## Sm2O2S (0001) with a K3OI (100) overlayer
ML-r2SCAN+rVV10 results
remark: this method failed a lab check
work of separation: 0.9 J/m²

## AuVSb in Pnma
ML-r2SCAN+rVV10 results
estimated band gap: 0.0 eV

## Sc2CBr2 in R-3m
ML-r2SCAN+rVV10 results
electron effective mass: 0.6 m_e

## PdTe2 (0001) with a PdCoO2 (0001) overlayer
ML-r2SCAN+rVV10 results
remark: this method failed a lab check
work of separation: 3.0 J/m²

## β-NaGaO2, temperature: 300 K
ML-r2SCAN meta-GGA results
isotopically pure lattice thermal conductivity: 10 W/(m K)

## amorphous HfO2–crystalline FeN interface
ML-r2SCAN meta-GGA results
remark: a learned potential made the glass
unrelaxed work of separation: 1.9 J/m²

## face-centered cubic Pt, dilute limit of Sn doping
ML-r2SCAN meta-GGA results
heat of solution from its element: -1.4 eV

## SrCa2MoN4 in Pmn2_1, temperature: 300 K
ML-r2SCAN meta-GGA results
isotopically pure lattice thermal conductivity: 7 W/(m K)

## Tl3In2Br6 in I4/mmm
ML-r2SCAN meta-GGA results
formation energy: -0.8 eV/atom

## ScIn4Cu2Ag2As3Se14 in I-42m
ML-r2SCAN meta-GGA results
electronic permittivity by r2SCAN: 10

## Ca2Bi4Ga3Sn in P-4m2
ML-r2SCAN meta-GGA results
plasma frequency: 4.7 eV

## MnP2O7 in P6_3/m
ML-HSE06 hybrid DFT results
electronic permittivity: 3.5

## RbNa2PO4(001) surface in I-42m
ML-r2SCAN meta-GGA results
surface energy: 0.5 J/m2

## amorphous SiO2/HfO2 stack with an oxide layer whose cations are 50% yttrium and 50% niobium at a combined areal density of 3.6×10¹⁴ cm⁻²
ML-r2SCAN meta-GGA results
remark: a learned potential made the glass; this method failed a lab check; the HfO2 is largely crystalline
threshold shift: -0.20 V

## Si/GaAs0.125P0.5625Sb0.3125, (001) orientation, at the in-plane lattice constant of Ge
ML-HSE06 + SOC results
remark: this method failed a lab check
hole barrier from the first layer into the second: -0.2 eV

## P63/mmc SrIn2P2(0001) on Fd-3m Si(111)
ML-r2SCAN+rVV10 results
remark: this method failed a lab check
work of separation: 2.4 J/m²

## Zn3Pd12Ir in P4/mmm
ML-r2SCAN meta-GGA results
estimated band gap: 0.0 eV

## Cs2Rb2Re2O9 in P-1
ML-HSE06 hybrid DFT results
estimated band gap: 5.2 eV

## MgTa6Al4IrC2 in Fd-3m
ML-r2SCAN meta-GGA results
bulk modulus: 206 GPa

## GaAl3P4 in P-43m, C on P's site, in the growth that favours it most
ML-r2SCAN with HSE06 band edges results
remark: further charges may be stable
formation energy with Fermi level in mid gap: 1.3 eV

## PdSi in contact with AlGaN2 (000-1)
ML-r2SCAN meta-GGA results
interface energy: 1.3 J/m²

## amorphous indium tin zinc oxide (Sn/(In+Sn+Zn) = 0.43, Zn/(In+Sn+Zn) = 0.03)
ML-r2SCAN+rVV10 results
remark: a learned potential made the glass
density: 6.7 g/cm³

## Nb3TeI7 in P3m1
ML-HSE06 hybrid DFT results
electronic permittivity: 7.8

## NaSbO3 in Aea2
ML-r2SCAN meta-GGA results
hole mass: 3 m_e